Estimates for ideal, clean interfaces

surrogate r2SCAN+rVV10 gives cubic Nb3Al2C(110) on fcc Cu(110) a work of separation W_sep of 3.52 J/m². surrogate r2SCAN+rVV10 gives cubic FeNi3(111) on cubic PbS(110) (remark: this method failed a lab check: work of separation) a work of separation W_sep of 1.66 J/m². surrogate r2SCAN+rVV10 predicts that cubic KBr(100) on tetragonal Ba2HfS4(001) has a work of separation W_sep of 0.29 J/m². surrogate r2SCAN+rVV10 predicts that monoclinic Ta2Te3(20-1) on polar orthorhombic ZrO2(100) (remark: this method failed a lab check: work of separation) has a work of separation W_sep of 0.31 J/m². surrogate r2SCAN+rVV10 predicts that trigonal BaMg2As2(0001) on cubic NaCl(110) has a work of separation W_sep of 0.47 J/m². surrogate r2SCAN+rVV10 predicts that hexagonal Pd2Ge(11-21) on skutterudite CoSb3(110) (remark: this method failed a lab check: work of separation) has a work of separation W_sep of 2.07 J/m². surrogate r2SCAN+rVV10 predicts that thortveitite-type In2Si2O7(010) on cubic PbTe(110) has a work of separation W_sep of 1.14 J/m². surrogate r2SCAN+rVV10 predicts that tetragonal TiAlN2(001) [rock salt (100)] on anti-ThCr2Si2-type Gd2BiO2(001) has a work of separation W_sep of 1.99 J/m². surrogate r2SCAN+rVV10 gives P63/mmc NbSe2(0001) on P4/nmm AgLaOS(001) (remark: this method failed a lab check: work of separation) a work of separation W_sep of 0.9 J/m². surrogate r2SCAN+rVV10 gives C49 ZrSi2(010) on MgCu2-type YNi2(100) a work of separation W_sep of 4.3 J/m². surrogate r2SCAN+rVV10 predicts that hexagonal Re(0001) on tetragonal CuAlSe2(101) (remark: this method failed a lab check: work of separation) has a work of separation W_sep of 1.83 J/m². surrogate r2SCAN+rVV10 predicts that Pm-3m Sr3BiN(100) on I-42m Zr3GeO8(001) has a work of separation W_sep of 1.92 J/m². surrogate r2SCAN+rVV10 gives cubic ZnS(100) on SiO2(001) [P43212] a work of separation W_sep of 2.34 J/m². surrogate r2SCAN+rVV10 predicts that orthorhombic Ir2Si(010) on cubic SrO(100) (remark: this method failed a lab check: work of separation) has a work of separation W_sep of 1.19 J/m². surrogate r2SCAN+rVV10 predicts that cubic TiC(100) on tetragonal CoSn2(101) has a work of separation W_sep of 1.64 J/m². surrogate r2SCAN+rVV10 gives the interface between Re(0001) and B-terminated VB2(0001) (remark: this method has passed no lab check, and failed one on pairs that react) a work of separation W_sep of 4.88 J/m².